These calculated values have been blurred a little, so none is exact

* SrTiO3, F_i in charge state -1, tetragonal: approximate HSE06 migration barrier (within the (1 1 0) plane) 1.04 eV
* fcc Au, Co(Au) diffusing via V(Au): approximate r2SCAN migration enthalpy (in all three dimensions) 0.66 eV
* Ge, -2 state of the B_Ge-V_Ge pair, diamond-cubic, unpaired electrons: 1: approximate HSE06 (remark: The search reached its limit of time before it had tried every likely hop, so a lower path is likelier than usual; At the lowest form or the saddle a carrier is only weakly bound, and spreads over much of the supercell) activation energy for migration (in all three dimensions) 2.57 eV
* La2O3, vacancy-assisted Ge on La sites (with V_La) with charge -2, hexagonal: approximate HSE06 (remark: The lowest form's or the saddle's largest moves, in the smaller cell and then in HSE06, add up to over 0.8 Å, so HSE06's value is less sure) hopping barrier for long-range diffusion (within the (0 0 1) plane) 2.1 eV
* SiGe, B atom at an interstitial site in the -1 charge state, ordered zinc-blende: approximate HSE06 migration barrier (in all three dimensions) 0.53 eV
* Y3Al5O12 (Ia-3d), Ge migration by the interstitial mechanism, garnet, charge +4: approximate r2SCAN (remark: r2SCAN's barrier changed by -0.59 eV from the smaller supercell to the larger, so it may not be converged in the cell's size; In r2SCAN a form with the displaced host atom further from the guest, or the host further rearranged, lies up to 0.6 eV below the lowest compact form) diffusion barrier (in all three dimensions) 1.69 eV
* ZnSe (F-43m), In migration by the interstitial mechanism, zinc-blende, charge +3: approximate r2SCAN kinetic barrier to long-range diffusion (in all three dimensions) 1.77 eV
* β-Si3N4, P_N-V_N pair [+1]: approximate r2SCAN (remark: At the highest saddle the closed shell isn't the lowest electronic state) activation energy for migration (along [0 0 1]) 5.12 eV
* SiC, N_Si-V_Si pair in the -1 charge state, 3C, unpaired electrons: 2: approximate HSE06 activation energy for migration (in all three dimensions) 6.36 eV
* BeO, Pd on interstitial sites in charge state +2, wurtzite: approximate r2SCAN migration barrier (in all three dimensions) 1.44 eV
* HfO2, Co interstitial, q = 0, monoclinic, unpaired electrons: 1: approximate r2SCAN activation energy for migration (within the (1 0 0) plane) 2.46 eV
* rhombohedral LaAlO3, As atom at an interstitial site in the -1 charge state: approximate r2SCAN (remark: r2SCAN's barrier changed by -0.35 eV from the smaller supercell to the larger, so it may not be converged in the cell's size) migration barrier (in all three dimensions) 1.27 eV
* BN (P63/mmc), interstitially diffusing O in the 0 charge state, hexagonal: approximate r2SCAN activation energy for migration (within the (0 0 1) plane) 0.16 eV
* hafnon, HfSiO4, In_int^+1: approximate r2SCAN diffusion barrier (along [0 0 1]) 0.12 eV
* GeO2 (P3121), mobile interstitial Zr [+4], α-quartz: approximate r2SCAN rate-limiting migration barrier (along [0 0 1]) 1.02 eV
* GaP (F-43m), migration of interstitial gold, zinc-blende, charge -1: approximate r2SCAN migration barrier (in all three dimensions) 0.79 eV